Estimated by a model fitted to DFT

cubic Ar(111) covered by orthorhombic PtF₄(010) by ML-estimated r2SCAN+rVV10 -> interfacial work of separation 0.2 J/m²
monoclinic TaSe₃(001) covered by hexagonal Zr₅Si₃(101̄0) by ML-estimated r2SCAN+rVV10 -> interfacial work of separation 2.6 J/m²
Pm-3m HfRu(111) on Fm-3m Rh2P(110) by ML-estimated r2SCAN+rVV10 -> interfacial work of separation 4.2 J/m²
hexagonal NbB₂(101̄1) covered by orthorhombic W₂C(101) by ML-estimated r2SCAN+rVV10 -> interfacial work of separation 3.9 J/m²
I-43d Cu15Si4(110) on Pm-3m ThTe(110) by ML-estimated r2SCAN+rVV10 -> interfacial work of separation 2.2 J/m²
cubic ZnSe(110) covered by hexagonal Hf(0001) by ML-estimated r2SCAN+rVV10 (remark: this method failed a lab check: work of separation) -> interfacial work of separation 2.3 J/m²
tetragonal TaMoN(001) covered by hexagonal Nb₃S₄(112̄0) by ML-estimated r2SCAN+rVV10 -> interfacial work of separation 1 J/m²
rhombohedral ZnPtF₆(011̄2) covered by hexagonal Hf(0001) by ML-estimated r2SCAN+rVV10 (remark: this method failed a lab check: work of separation) -> interfacial work of separation 6.6 J/m²
cubic ZnSe(110) covered by cubic V₃Si(110) by ML-estimated r2SCAN+rVV10 (remark: this method failed a lab check: work of separation) -> interfacial work of separation 2.4 J/m²
L21 Co₂FeAl(111) covered by monoclinic TaAs₂(101̄) by ML-estimated r2SCAN+rVV10 -> interfacial work of separation 3.2 J/m²
F-43m GaAs(110) on Pmc21 ScAlN2(010) [wurtzite (10-10)] by ML-estimated r2SCAN+rVV10 -> interfacial work of separation 1.3 J/m²
fcc Pd(111) covered by CsCl-type NdZn(110) by ML-estimated r2SCAN+rVV10 -> interfacial work of separation 3.8 J/m²
Fm-3m Cu(100) on P6/mmm HfB2(10-11) by ML-estimated r2SCAN+rVV10 -> interfacial work of separation 3.4 J/m²
rhombohedral MoS₂(0001) covered by tetragonal Pt₃Ge(211) by ML-estimated r2SCAN+rVV10 (remark: this method failed a lab check: work of separation) -> interfacial work of separation 1 J/m²
Pnma ZrGe(001) on R-3c Cr2O3(01-12) by ML-estimated r2SCAN+rVV10 (remark: this method failed a lab check: work of separation) -> interfacial work of separation 1.6 J/m²
cubic Mo₃Si(110) covered by rhombohedral Ni₃S₂(011̄2) by ML-estimated r2SCAN+rVV10 -> interfacial work of separation 4.6 J/m²